Output of a DFT surrogate for known or invented materials

With ML-r2SCAN+rVV10, we obtain for SrB₄O₆F₂ in P-1, triclinic a volumetric mass density of 2.84 g/cm³.
With ML-r2SCAN, we obtain for NaNbS₃ in R3c, rhombohedral a polaronic electron mass of 1.53 m0.
With ML-r2SCAN+rVV10, we obtain for Tl₂PdCl₆ in Fm-3m, cubic a m_dh* of 6.7 m0.
Calculations on Mg₃Ag₉GeN₂ in P-3m1, trigonal with ML-r2SCAN yield a volume-normalised absorption cross-section of a small spherical particle in water over 700–1350 nm of 5.53 μm²/μm³.
Calculations on Pr₂MgSn₂ in P4/mbm, tetragonal with ML-r2SCAN yield a reflectivity at 650 nm of 49.0 %.
Calculations on HfNI (hafnium nitride iodide) in P1, triclinic (temp. 300 K) with ML-r2SCAN+rVV10 yield a lattice thermal conductivity of a polycrystal with 100 nm grains of 5.4 W/(m·K).
With ML-r2SCAN, we obtain for AlCoMo in Pnma, orthorhombic a transverse elastic wave velocity v_t of 3.65 km s⁻¹.
With ML-r2SCAN, we obtain for Ho2NiSn6 in Cmmm a ρ_0 × λ of 20.1 ×10⁻¹⁶ Ω m².
Calculations on KPtZn11 in C2/m with ML-r2SCAN yield a cohesive energy including spin-orbit coupling of 1.82 eV/atom.
Calculations on CaY2Al9 in R-3m with ML-r2SCAN yield a longitudinal sound velocity v_L of 6.21 km s⁻¹.
Calculations on the interface between Mg(0001) and Ca-terminated orthorhombic perovskite-structured CaZrO₃(010) with ML-r2SCAN+rVV10 (remark: this method failed a lab check) yield an effective work of adhesion min(W_sep, 2γ_metal) of 0.83 J/m².
With ML-r2SCAN, we obtain for SrMgZn₂Ta in P2₁/m, monoclinic an average interband ε₂ between 800 and 2500 nm of 33.8.
Calculations on CsSeS in C2/c, monoclinic with ML-r2SCAN+rVV10 yield an elastic stiffness constant C12 of 12 GPa.
Calculations on Mo₂PtRuSn₂ in I-42d, tetragonal with ML-r2SCAN yield a predicted lowest direct bandgap including spin-orbit interaction of 0.63 eV.
Calculations on PbFCl-type NdSeF (temp. 300 K) with ML-r2SCAN yield a percentage contribution of four-phonon processes to the scattering of heat-carrying phonons of 6.6.
With ML-r2SCAN+rVV10 and HSE06, we obtain for Y2IrCBrCl4 in P422 an integrated molar absorption coefficient of the strongest IR band of 887 km/mol.
With ML-r2SCAN, we obtain for TiCr₂Al₄ in I4/mmm, tetragonal a volume-normalised absorption cross-section of a small spherical particle in water over 400–700 nm of 11.9 μm²/μm³.
With ML-r2SCAN, we obtain for ScMgSi₄ in F-43m, cubic a bulk modulus of 85 GPa.
With ML-r2SCAN, we obtain for Sc₄TiTaCo₄C₁₀ in R-3m, rhombohedral a mean atomic volume of 10.3 Å^3/atom.
Calculations on Na₂CdGeSe₄ in C2, monoclinic with ML-r2SCAN+rVV10 yield a m_dh* of 1.32 m0.
With ML-r2SCAN, we obtain for MgMn₉GaOs in P4/mmm, tetragonal a reflectivity at 550 nm of 52.5 %.
With ML-r2SCAN shifted to the HSE06 gap, we obtain for Sr₂SnO₃ in P2₁/c, monoclinic a zero-frequency electronic birefringence Δn(0) of 0.084.
With ML-r2SCAN, we obtain for Ca₃Hf₂O₇ in Cmc2₁, orthorhombic a vibrational contribution to the free energy at 200 K of 48.0 meV atom⁻¹.
Calculations on Ca₁₂Hf₅Ga₃Ag₃Au₄ in C2/m, monoclinic with ML-r2SCAN yield a transverse elastic wave velocity v_t of 1.93 km s⁻¹.